Q: What does ML-DFT-r2SCAN give for triclinic Y<sub>2</sub>ScZrO<sub>5</sub>N (#2)?
A: The ε<sub>ionic</sub> is 16.3.

Task: estimate the ML-DFT-r2SCAN result for orthorhombic BeIn<sub>2</sub>O<sub>4</sub> (#74).
Answer: ε<sub>ionic</sub> 6.9

Task: estimate the ML-DFT-r2SCAN result for rhombohedral Ba<sub>3</sub>MgPdO<sub>6</sub> (#167).
Answer: ε<sub>ionic</sub> 9.0

Q: What does ML-DFT-r2SCAN give for monoclinic CaSbAsO<sub>6</sub> (#4)?
A: The ε<sub>ionic</sub> is 6.6.

Task: estimate the ML-r²SCAN and r²SCAN+rVV10 result for Te2S (P21).
Answer: ε<sub>ionic</sub> 9.4

Task: estimate the ML-r²SCAN and r²SCAN+rVV10 result for monoclinic CaMgSb<sub>2</sub>PdF<sub>18</sub> (#4).
Answer: ε<sub>ionic</sub> 2.56

Task: estimate the ML-PBEsol+U result for tetragonal Y<sub>2</sub>W<sub>2</sub>O<sub>7</sub> (#88).
Answer: ε<sub>ionic</sub> 19.7

Q: What does ML-r²SCAN+rVV10 and PBEsol+U give for tetragonal ZnMn<sub>3</sub>Se<sub>4</sub> (#115)?
A: The ε<sub>ionic</sub> is 2.56.

Task: estimate the ML-r²SCAN and HSE06 result for monoclinic Be<sub>2</sub>Tl<sub>9</sub>H<sub>6</sub>Os<sub>3</sub>O<sub>20</sub> (#4).
Answer: ε<sub>ionic</sub> 17.4

Q: What does ML-r²SCAN and r²SCAN+rVV10 give for rhombohedral MgBi<sub>2</sub>Se<sub>4</sub> (#166)?
A: The ε<sub>ionic</sub> is 29.6.

Q: What does ML-r²SCAN+U and PBEsol+U give for monoclinic Ba<sub>3</sub>WO<sub>6</sub> (#5)?
A: The ε<sub>ionic</sub> is 16.1.

Task: estimate the ML-DFT-r2SCAN result for rhombohedral GeC (#160).
Answer: ε<sub>ionic</sub> 1.31

Task: estimate the ML-r²SCAN and PBEsol+U result for orthorhombic NdCrSe<sub>3</sub> (#62).
Answer: ε<sub>ionic</sub> 8.9

Q: What does ML-DFT-r2SCAN give for orthorhombic Ca<sub>3</sub>Bi<sub>2</sub>O<sub>6</sub> (#26)?
A: The ε<sub>ionic</sub> is 13.5.

Task: estimate the ML-DFT-r2SCAN result for hexagonal BaHf<sub>2</sub>Ta<sub>2</sub>Sn<sub>2</sub>O<sub>14</sub> (#189).
Answer: ε<sub>ionic</sub> 18.6

Task: estimate the ML-DFT-r2SCAN result for rhombohedral Mg<sub>3</sub>CrO<sub>6</sub> (#146).
Answer: ε<sub>ionic</sub> 12.8

Q: What does ML-DFT-r2SCAN give for Ba3PtFe10O20 (C2/m)?
A: The ε<sub>ionic</sub> is 11.4.

Q: What does ML-DFT-r2SCAN give for BaHo2MgO5 (I4/mcm)?
A: The ε<sub>ionic</sub> is 17.5.

Task: estimate the ML-DFT-r2SCAN result for monoclinic Ag<sub>2</sub>Ni<sub>3</sub>F<sub>8</sub> (#12).
Answer: ε<sub>ionic</sub> 2.93

Q: What does ML-r²SCAN and r²SCAN+rVV10 give for hexagonal SrAgP (#194)?
A: The ε<sub>ionic</sub> is 10.3.

Q: What does ML-r²SCAN and r²SCAN+rVV10 give for monoclinic LiZn<sub>2</sub>Br<sub>5</sub> (#11)?
A: The ε<sub>ionic</sub> is 2.75.

Task: estimate the ML-r²SCAN and r²SCAN+rVV10 result for TlErSe2 (R-3m).
Answer: ε<sub>ionic</sub> 13.6

Q: What does ML-DFT-r2SCAN give for orthorhombic CuGa(NO<sub>4</sub>)<sub>2</sub> (#54)?
A: The ε<sub>ionic</sub> is 4.14.

Task: estimate the ML-r²SCAN+U and HSE06 result for orthorhombic SnW<sub>2</sub>O<sub>6</sub> (#31).
Answer: ε<sub>ionic</sub> 28.9